LaY on amorphous HfO2 with 4.5 O/nm² between them by ML-r²SCAN (remark: a learned potential made the glass) -> unrelaxed work of separation 3.80 J/m²